Ca₈Ba₂Ni in C2/m
functional: ML-DFT (r2SCAN)
volume-normalised absorption cross-section of a small spherical particle in water over 700–1350 nm: 7.20 μm²/μm³

BiTiTaO₆ in P-31c
functional: ML-DFT (r2SCAN)
Debye temperature: 437 K